The following values are all machine-learning estimates of the named functional's results, rather than calculations or measurements. Some random noise has been added.

Modelling the Ir(111)/CaSnO$_{3}$(001) interface after the addition of a sheet density of 5.6e14 H atoms per cm² (remark: not checked against measurements) with ML-estimated DFT (r2SCAN), one finds that the relaxed work of adhesion is 1.2 J/m^2.
ML-estimated DFT (r2SCAN) relaxed film-substrate work of separation for the Pd(111)/KTaO$_{3}$(110) boundary decorated with 5.9 atoms of O per square nanometre (remark: not checked against measurements): about 0.6 J/m^2.
For corundum-type Al$_{2}$O$_{3}$(0001) coated with Bi(0001), with Ti impurities at 2.2e14 cm⁻² at the boundary (remark: not checked against measurements), the relaxed separation work (lower of the values for leaving the impurity on the film or on the substrate) expected from ML-estimated DFT (r2SCAN) is 0.8 J/m^2.
Within the ML-estimated r2SCAN+rVV10 approximation, the interfacial work of separation (both surfaces relaxed, impurity retained by the one that binds it more strongly) for the Cu(001)/α-cristobalite-type SiO$_{2}$(101) boundary decorated with N at a dose of 8.6e14 cm^-2 (remark: this method failed a lab check: a work of adhesion's change between two substrates) takes the value 0.3 J/m^2.
The relaxed separation work (lower of the values for leaving the impurity on the film or on the substrate) obtained with ML-estimated r2SCAN+rVV10 for a layer of Al(111) on a substrate of TaSi$_{2}$(11$\bar{2}$1) with 1.4e15 atoms/cm² of C sandwiched between them (remark: this method has passed no lab check, and failed one on pairs that react) is 2.0 J/m^2.
We consider Cu(111) on NiSi(011) with 9.8 atoms/nm² of C where the two meet (remark: not checked against measurements), for which the ML-estimated DFT (r2SCAN) separation energy per unit area (after relaxation, impurity kept on the side that minimizes the energy) is about 2.1 J/m^2.
Next is Al$_{3}$Sc(111) on PtCoO$_{2}$(01$\bar{1}$2) with 0.56 ML of C between them (remark: not checked against measurements), where ML-estimated DFT (r2SCAN) puts the relaxed adhesion energy (work per area to split the interface, minimized over which surface keeps the impurity) at about 1.2 J/m^2.
